# Learned estimates of DFT results for known or invented materials (not calculations)

[ML-DFT-r2SCAN] Ca₁₆In₂NP₆Sb₃ (space group I4₁/amd, #141): shear modulus G = 32.7 GPa
[ML-DFT-HSE06] FO₅SeSrV (space group Pbca, #61), nitrogen atom occupying an oxygen lattice site (remark: further charges may be stable): transition level ε(0/-1) measured from the VBM = 2.25 eV